ML-r²SCAN predicts that a stack with a mixed oxide of polonium (75%) and niobium (25%) between amorphous SiO2 and amorphous HfO2 (remark: a learned potential made the glass; this method failed a lab check; the HfO2 is largely crystalline) has a threshold shift of -0.86 V.
an ML model of a dielectric-dependent hybrid + spin-orbit coupling predicts that a β-(Al0.375Ga0.625)2O3/β-(Al0.75Ga0.25)2O3 heterostructure, pseudomorphic on β-Al0.5In0.25Ga1.25O3(001) (remark: this method failed a lab check) has an electron barrier from the first layer into the second of 0.6 eV.
ML-r²SCAN gives the (110) face of orthorhombic Mn2Co4Pt9Au (Cmcm, no. 63) a work function of 4.9 eV.
ML-r²SCAN predicts that orthorhombic Mg2Ag8In (Imm2, no. 44) has a plasma frequency of 6.7 eV.
ML-r²SCAN predicts that a neutral Zn vacancy in La9Zn6Co7Ge10 (P4/mmm) (Zn-rich) has a formation energy of 0.8 eV.
ML-HSE predicts that amorphous Ge0.17Sb0.17S0.66 (remark: a learned potential made the glass) has a predicted gap without tail states of 2.8 eV.
ML-r²SCAN predicts that crystalline Ru3W on amorphous HfO2 (remark: a learned potential made the glass; this method failed a lab check) has an effective work function of 4.3 eV.
ML-r²SCAN gives monoclinic zinc arsenate (Zn3(AsO4)2) (P21/c, no. 14) a bulk modulus of 76 GPa.